Bi2HgK2Rb2 [R-3m] | ML-r2SCAN+rVV10 | formation energy: -0.5 eV per atom
AuPSr [I213] | ML-DFT-r2SCAN | formation energy: -1.0 eV per atom
B2Ni5Pr [Immm] | ML-DFT-r2SCAN | formation energy: -0.4 eV per atom
Ga7Na3Pt4 [Immm] | ML-DFT-r2SCAN | formation energy: -0.5 eV per atom
Bi3Ni4Rh2Sb3Sc6 [I-4m2] | ML-DFT-r2SCAN | formation energy: -0.9 eV per atom
ordered Hg0.4375Cd0.5Zn0.0625Te0.5Se0.5 [P1] | ML-HSEsol | formation energy: -0.4 eV per atom
ordered Cr3Si0.5Ge0.5B4 [Pca21] | ML-DFT-r2SCAN | formation energy: -0.3 eV per atom
Ir15MoTe16 [Fmm2] | ML-DFT-r2SCAN | formation energy: 0.0 eV per atom